Machine-learning estimates, not calculations

estimated r²SCAN+rVV10 gives Pt₂Ge₃(100) with a Ti₅Si₃(10-11) overlayer a work of separation of 3.85 J/m².

estimated r²SCAN+rVV10 gives Nb(110) with a Ni₃Sn₄(100) overlayer a work of separation of 3.29 J/m².

estimated r²SCAN+rVV10 gives GaAs(100) with a CuBr(100) overlayer a work of separation of 1.53 J/m².

estimated r²SCAN+rVV10 predicts that Co(0001) on GeO2(100) (rutile structure) (remark: this method failed a lab check: a work of adhesion's change between two substrates) has a work of separation of 1.35 J/m².

estimated r²SCAN+rVV10 predicts that GaGeTe(0001) with a Ni₃Se₂(11-20) overlayer (remark: this method failed a lab check: work of separation) has a work of separation of 1.06 J/m².

estimated r²SCAN+rVV10 gives NbIr(110) with a NiSi(001) overlayer a work of separation of 4.56 J/m².

estimated r²SCAN+rVV10 predicts that Zn₂V₂O₇(110) with a TiRe(100) overlayer (remark: this method failed a lab check: work of separation) has a work of separation of 2.66 J/m².

estimated r²SCAN+rVV10 predicts that PdTe(10-10) with a Cr(111) overlayer has a work of separation of 2.84 J/m².

estimated r²SCAN+rVV10 gives Re(0001) on YAlO3(010) (orthorhombic perovskite structure) (remark: this method failed a lab check: a work of adhesion's change between two substrates) a work of separation of 2.03 J/m².

estimated r²SCAN+rVV10 predicts that PtGe₂(110) with a Th(100) overlayer has a work of separation of 2.84 J/m².

estimated r²SCAN+rVV10 gives In(101) on OsO2(101) (rutile structure) (remark: this method has passed no lab check, and failed one on pairs that react) a work of separation of 1.44 J/m².

estimated r²SCAN+rVV10 gives Li₂Se(110) with a HfSiS(001) overlayer (remark: this method failed a lab check: work of separation) a work of separation of 0.29 J/m².

estimated r²SCAN+rVV10 predicts that Na₂O(110) with a hexagonal Co(0001) overlayer (remark: this method failed a lab check: work of separation) has a work of separation of 1.2 J/m².

estimated r²SCAN+rVV10 predicts that LiGa(111) with a Fe(100) overlayer has a work of separation of 2.48 J/m².

estimated r²SCAN+rVV10 gives Fm-3m Cs2TeCl6(110) on F-43m ScNiSb(110) a work of separation of 1.46 J/m².

estimated r²SCAN+rVV10 gives FeSi₂(110) with an YI₃(0001) overlayer a work of separation of 0.36 J/m².

estimated r²SCAN+rVV10 predicts that PbTi₃O₇(101) with an Au(111) overlayer (remark: this method failed a lab check: work of separation) has a work of separation of 0.61 J/m².

estimated r²SCAN+rVV10 gives SrSe(100) with a Zr₃O(11-23) overlayer (remark: this method failed a lab check: work of separation) a work of separation of 1.03 J/m².

estimated r²SCAN+rVV10 predicts that NbGa₃(101) with a Ta₅Si₃(110) overlayer has a work of separation of 4.41 J/m².

estimated r²SCAN+rVV10 gives Ta(110) with a Zr₅Si₃(0001) overlayer a work of separation of 4.18 J/m².

estimated r²SCAN+rVV10 predicts that Rh(111) on Li2O(110) (antifluorite structure) (remark: this method failed a lab check: a work of adhesion's change between two substrates) has a work of separation of 1.51 J/m².

estimated r²SCAN+rVV10 predicts that RbN₃(112) with a Nb₅Te₄(110) overlayer (remark: this method failed a lab check: work of separation) has a work of separation of 0.44 J/m².

estimated r²SCAN+rVV10 predicts that Ba₂PdF₆(100) with a cubic PbTiO₃(100) overlayer has a work of separation of 1.52 J/m².

estimated r²SCAN+rVV10 gives Pm-3m NbRh3(100) on I4/mcm Ba3TiS5(001) (remark: this method failed a lab check: work of separation) a work of separation of 1.57 J/m².

estimated r²SCAN+rVV10 gives Fm-3m Cu(100) on P21/m PbTi3O7(001) (remark: this method failed a lab check: work of separation) a work of separation of 1.12 J/m².

estimated r²SCAN+rVV10 gives NiSb(0001) with a Cr₂AlC(0001) overlayer a work of separation of 4.31 J/m².

estimated r²SCAN+rVV10 predicts that LaCu₂(0001) with a TiSi₂(001) (Fddd) overlayer has a work of separation of 3.28 J/m².

estimated r²SCAN+rVV10 predicts that MgTe₂(110) with a LaPb₃(110) overlayer (remark: this method failed a lab check: work of separation) has a work of separation of 1.4 J/m².

estimated r²SCAN+rVV10 predicts that Cu₃Ge(100) with a TaN(10-10) (P-62m) overlayer has a work of separation of 2.94 J/m².

estimated r²SCAN+rVV10 predicts that I41/amd Sn(110) on Amm2 BaTiO3(010) (remark: this method failed a lab check: work of separation) has a work of separation of 0.68 J/m².

estimated r²SCAN+rVV10 gives the N-terminated Ta₂N(11−21)–Al₃Sc(111) interface (remark: this method has passed no lab check, and failed one on pairs that react) a work of separation of 2.39 J/m².

estimated r²SCAN+rVV10 predicts that I4/mcm Ni2B(211) on Pm-3m YbIn(110) has a work of separation of 3.15 J/m².